# Properties predicted by machine learning for real and hypothetical materials

Calculations on ScHf2C3 in Immm, No. 71 with ML-r²SCAN, quasi-harmonic to first order yield a direction-averaged linear expansion coefficient αL(300 K) computed with the r2SCAN functional of 6 10⁻⁶/K. With ML-r2SCAN, we obtain for CoNi3 in P-6m2, No. 187 a direction-averaged coefficient of linear thermal expansion (CLTE) at 300 K of 12 10⁻⁶/K. Calculations on Sr2HfO4 in I4/mmm, No. 139 with ML-r²SCAN, quasi-harmonic to first order yield a direction-averaged linear expansion coefficient αL(300 K) computed with the r2SCAN functional of 10 10⁻⁶/K. With ML-r2SCAN, we obtain for La4MnOSe6 in P6_3mc, No. 186 a direction-averaged coefficient of linear thermal expansion (CLTE) at 300 K of 14 10⁻⁶/K.